Estimates for ideal, clean interfaces

compound  method  remark  work of separation [J m⁻²]
Fddd TiSi2(001) on Pm-3n Nb3Au(111)  surrogate r2SCAN+rVV10  -  3.78
Nb<sub>3</sub>Se<sub>4</sub>(11-20) [P6<sub>3</sub>/m] grown on NiTe<sub>2</sub>(0001) [P-3m1]  surrogate r2SCAN+rVV10  -  0.33
WC(11-20) [P-6m2] grown on Hf(10-10) [P6<sub>3</sub>/mmc]  surrogate r2SCAN+rVV10  -  6
Fm-3m Au(110) on Ibam SiSe2(010)  surrogate r2SCAN+rVV10  this method failed a lab check: work of separation  0.6
rock salt-structured BaO(001)–Cu<sub>3</sub>Au(111) interface  surrogate r2SCAN+rVV10  this method failed a lab check: a work of adhesion's change between two substrates  0.84
NdCd(110) [Pm-3m] grown on Mg<sub>2</sub>NF(001) [I4<sub>1</sub>/amd]  surrogate r2SCAN+rVV10  this method failed a lab check: work of separation  1.08
N-terminated ε-Fe2N-structured Ta<sub>2</sub>N(0001)–CuZn(110) interface  surrogate r2SCAN+rVV10  this method has passed no lab check, and failed one on pairs that react  1.84
P-3m1 Ta2C(01-11) on Im-3m Li(110)  surrogate r2SCAN+rVV10  -  2.15
Cu(100) [Fm-3m] grown on NbIr(100) [P4/mmm]  surrogate r2SCAN+rVV10  -  3.79
CoGe(100) [C2/m] grown on PdSe(100) [P4<sub>2</sub>/mbc]  surrogate r2SCAN+rVV10  this method failed a lab check: work of separation  1.9
SrGa<sub>4</sub>(101) [I4/mmm] grown on GaAs(100) [F-43m]  surrogate r2SCAN+rVV10  this method failed a lab check: work of separation  1.45
YF<sub>3</sub>(010) [Pnma] grown on BiVO<sub>4</sub>(11-1) [C2/c]  surrogate r2SCAN+rVV10  -  0.32
PrH<sub>2</sub>(111) [Fm-3m] grown on CdBr<sub>2</sub>(0001) [P6<sub>3</sub>mc]  surrogate r2SCAN+rVV10  this method failed a lab check: work of separation  0.54
P63/mmc Ti2InN(0001) on F-43m AlP(110)  surrogate r2SCAN+rVV10  this method failed a lab check: work of separation  3.06
CuInSe<sub>2</sub>(101) [I-42d] grown on NaBr(110) [Fm-3m]  surrogate r2SCAN+rVV10  -  0.28
Ru(10-10) [P6<sub>3</sub>/mmc] grown on Bi(01-12) [R-3m]  surrogate r2SCAN+rVV10  -  2.83
Sr<sub>3</sub>SnO(110) [Pm-3m] grown on LiI(110) [Fm-3m]  surrogate r2SCAN+rVV10  this method failed a lab check: work of separation  0.59
BaBr<sub>2</sub>(001) [Pnma] grown on SiO<sub>2</sub>(101) [I-42d]  surrogate r2SCAN+rVV10  -  1.06
Cu(111) [Fm-3m] grown on Y<sub>3</sub>GaO<sub>6</sub>(110) [Cmc2<sub>1</sub>]  surrogate r2SCAN+rVV10  this method failed a lab check: work of separation  0.97
Imma BaAg2(011) on P-3m1 SrMg2Sb2(10-11)  surrogate r2SCAN+rVV10  this method failed a lab check: work of separation  0.73
PdCoO<sub>2</sub>(01-12) [R-3m] grown on Ni<sub>3</sub>S<sub>2</sub>(01-12) [R32]  surrogate r2SCAN+rVV10  -  1.95
YZn(100) [Pm-3m] grown on Ga<sub>2</sub>O<sub>3</sub>(0001) [R-3c]  surrogate r2SCAN+rVV10  this method failed a lab check: work of separation  2.89
CrB-structured TaB(101)–Mo(110) interface  surrogate r2SCAN+rVV10  this method has passed no lab check, and failed one on pairs that react  4.64
Ag<sub>2</sub>O(110) [Pn-3m] grown on CaTe(100) [Fm-3m]  surrogate r2SCAN+rVV10  -  1.24